Task: estimate the ML-HSE06+SOC result for MgS/Al0.875Ga0.125P0.6875Sb0.3125 on Hg0.1875Cd0.8125S(001).
Answer: estimated bandgap of MgS 4.2 eV

Task: estimate the ML-HSE06+SOC result for the junction between InGaAs (In content 68.75%) and InPSb (Sb content 37.5%), (001) orientation, at the in-plane lattice constant of InP.
Answer: estimated bandgap of In0.6875Ga0.3125As 0.48 eV

Q: What does ML-HSE06+SOC give for the junction between SiGe (Ge content 25%) and SiGe (Ge content 96.875%), (001) orientation, at the in-plane lattice constant of Si0.25Ge0.75?
A: The estimated bandgap of Si0.75Ge0.25 is 0.7 eV.

Task: estimate the ML-HSE06+SOC result for the junction between In0.3125Ga0.6875As0.75P0.25 and GaAsSb (Sb content 6.25%), (001) orientation, at the in-plane lattice constant of AlAs.
Answer: estimated bandgap of In0.3125Ga0.6875As0.75P0.25 1.2 eV

Q: What does ML-HSE06+SOC give for the junction between AlGaAs (Al content 25%) and Al0.0625Ga0.9375As0.75P0.25, (001) orientation, at the in-plane lattice constant of InP?
A: The estimated bandgap of Al0.25Ga0.75As is 1.0 eV.

Task: estimate the ML-HSE06+SOC result for In0.5Al0.125Ga0.375As/Zn0.375Cd0.625S0.4375Se0.5625 on Ge(110).
Answer: estimated bandgap of In0.5Al0.125Ga0.375As 0.9 eV

Task: estimate the ML-HSE06+SOC result for the junction between GaP and InGaP (In content 62.5%), (001) orientation, at the in-plane lattice constant of AlAs0.3125P0.6875.
Answer: estimated bandgap of GaP 1.9 eV

Task: estimate the ML-HSE06+SOC result for the junction between GaAsP (P content 75%) and Al0.75Ga0.25As0.5P0.5, (001) orientation, at the in-plane lattice constant of GaAs.
Answer: estimated bandgap of GaAs0.25P0.75 1.6 eV

Q: What does ML-HSE06+SOC give for Ge0.90625Sn0.09375/GaAs0.5P0.5 on Ge(001)?
A: The estimated bandgap of Ge0.90625Sn0.09375 is 0.42 eV.

Task: estimate the ML-HSE06+SOC result for Zn0.1875Cd0.8125Se/Cd0.4375Mg0.5625S0.4375Se0.5625 on Zn0.375Cd0.625Se(001).
Answer: estimated bandgap of Zn0.1875Cd0.8125Se 1.5 eV

Task: estimate the ML-HSE06+SOC result for the junction between ZnSeTe (Te content 31.25%) and ZnMgSe (Zn content 6.25%), (001) orientation, at the in-plane lattice constant of InP.
Answer: estimated bandgap of ZnSe0.6875Te0.3125 1.8 eV

Task: estimate the ML-HSE06+SOC result for In0.8125Ga0.1875As/In0.1875Al0.75Ga0.0625As on GaAs(001).
Answer: estimated bandgap of In0.8125Ga0.1875As 0.45 eV

Q: What does ML-HSE06+SOC give for Si/Zn0.9375Mg0.0625S0.3125Se0.6875 on AlAs0.875Sb0.125(110)?
A: The estimated bandgap of Si is 0.7 eV.

Task: estimate the ML-HSE06+SOC result for the junction between ZnTe and InAlSb (In content 56.25%), (001) orientation, at the in-plane lattice constant of MgSe0.3125Te0.6875.
Answer: estimated bandgap of ZnTe 1.6 eV

Task: estimate the ML-HSE06+SOC result for the junction between GaN and InGaN (In content 18.75%), (0001) orientation, at the in-plane lattice constant of Al0.9375Ga0.0625N.
Answer: estimated bandgap of GaN 3.2 eV

Task: estimate the ML-HSE06+SOC result for the junction between SiGe (Ge content 3.125%) and SiGe (Ge content 6.25%), (110) orientation, at the in-plane lattice constant of Si.
Answer: estimated bandgap of Si0.96875Ge0.03125 1.1 eV

Task: estimate the ML-HSE06+SOC result for the junction between InGaAs (In content 68.75%) and Al0.9375Ga0.0625As0.5Sb0.5, (001) orientation, at the in-plane lattice constant of InP.
Answer: estimated bandgap of In0.6875Ga0.3125As 0.48 eV

Q: What does ML-HSE06+SOC give for MgS0.375Se0.625/Zn0.5Mg0.5Se0.4375Te0.5625 on InAs0.5P0.5(001)?
A: The estimated bandgap of MgS0.375Se0.625 is 3.5 eV.

Q: What does ML-HSE06+SOC give for the junction between SiGe (Ge content 65.625%) and SiGe (Ge content 12.5%), (110) orientation, at the in-plane lattice constant of ZnS0.625Te0.375?
A: The estimated bandgap of Si0.34375Ge0.65625 is 0.9 eV.

Q: What does ML-HSE06+SOC give for the junction between Al0.4375Ga0.5625As0.625P0.375 and AlAsP (P content 25%), (001) orientation, at the in-plane lattice constant of GaAs?
A: The estimated bandgap of Al0.4375Ga0.5625As0.625P0.375 is 1.9 eV.

Q: What does ML-HSE06+SOC give for the junction between InAlAs (In content 18.75%) and Al0.0625Ga0.9375As0.375P0.625, (001) orientation, at the in-plane lattice constant of Si0.3125Ge0.6875?
A: The estimated bandgap of In0.1875Al0.8125As is 1.8 eV.

Q: What does ML-HSE06+SOC give for In0.25Al0.375Ga0.375As/In0.25Al0.5625Ga0.1875As on InP(001)?
A: The estimated bandgap of In0.25Al0.375Ga0.375As is 1.2 eV.

Q: What does ML-HSE06+SOC give for the junction between InGaAs (In content 56.25%) and InAsP (P content 93.75%), (001) orientation, at the in-plane lattice constant of InP?
A: The estimated bandgap of In0.5625Ga0.4375As is 0.6 eV.

Task: estimate the ML-HSE06+SOC result for the junction between In0.375Ga0.625As0.1875P0.8125 and InAlP (In content 37.5%), (001) orientation, at the in-plane lattice constant of AlAs0.0625P0.9375.
Answer: estimated bandgap of In0.375Ga0.625As0.1875P0.8125 1.8 eV

Task: estimate the ML-HSE06+SOC result for GaAs0.6875P0.1875Sb0.125/Al0.625Ga0.375As0.6875P0.3125 on InP(110).
Answer: estimated bandgap of GaAs0.6875P0.1875Sb0.125 0.54 eV

Task: estimate the ML-HSE06+SOC result for In0.125Ga0.875As/In0.25Al0.75As on Al0.3125Ga0.6875As(001).
Answer: estimated bandgap of In0.125Ga0.875As 1.1 eV

Q: What does ML-HSE06+SOC give for In0.1875Al0.0625Ga0.75As/AlAs0.5P0.5 on GaAs(001)?
A: The estimated bandgap of In0.1875Al0.0625Ga0.75As is 1.1 eV.

Task: estimate the ML-HSE06+SOC result for In0.9375Ga0.0625As0.9375Sb0.0625/In0.0625Al0.9375As0.125Sb0.875 on GaP0.25Sb0.75(001).
Answer: estimated bandgap of In0.9375Ga0.0625As0.9375Sb0.0625 0.24 eV

Q: What does ML-HSE06+SOC give for the junction between ZnCdSe (Zn content 18.75%) and CdS0.5Se0.4375Te0.0625, (001) orientation, at the in-plane lattice constant of InP?
A: The estimated bandgap of Zn0.1875Cd0.8125Se is 1.5 eV.

Task: estimate the ML-HSE06+SOC result for the junction between AlGaAs (Al content 93.75%) and InAlP (In content 12.5%), (001) orientation, at the in-plane lattice constant of Si0.21875Ge0.78125.
Answer: estimated bandgap of Al0.9375Ga0.0625As 1.9 eV

Task: estimate the ML-HSE06+SOC result for the junction between HgMgTe (Hg content 62.5%) and CdMgTe (Cd content 62.5%), (001) orientation, at the in-plane lattice constant of CdTe.
Answer: estimated bandgap of Hg0.625Mg0.375Te 0.7 eV

Q: What does ML-HSE06+SOC give for the junction between InAs and InGaAs (In content 12.5%), (110) orientation, at the in-plane lattice constant of In0.875Al0.125P?
A: The estimated bandgap of InAs is 0.35 eV.